Cd2B2O5 [#2], (001) facet, from the bulk band edges / ML-HSE06 hybrid DFT / E_vac − E_VBM 7.47 eV
wurtzite NiO, oxygen vacancy / ML-DD-RSH-CAM (remark: further charges may be stable) / trap level E_t − E_v (0/+) 2.04 eV
NbSnGe metallic glass (atomic ratio Nb:Sn:Ge = 63:10:27) / ML-r²SCAN+rVV10 (remark: a learned potential made the glass) / mass density ρ_m 7.85 g/cm³
YCu2/4H-SiC(000-1) stack / ML-r2SCAN meta-GGA / interfacial energy per unit area (γ_int) 1.18 J/m²
Nb2PdN3 [#11] / ML-r2SCAN meta-GGA / estimated band-gap energy 0.00 eV
film of TiAl(101) on CaWO4(001) (scheelite type) / ML-r²SCAN+rVV10 with HSE06 band edges / n-SBH 0.98 eV
hexagonal CdCsBr3, selenium incorporated on the bromine sublattice / ML-r²SCAN+rVV10 with HSE06 band edges (remark: further charges may be stable) / trap level E_t − E_v (−/0) 1.72 eV
RhSbO4 [I41md], Te on Sb's site / ML-r²SCAN with HSE06 band edges (remark: further charges may be stable) / trap level E_t − E_v (0/+) 1.84 eV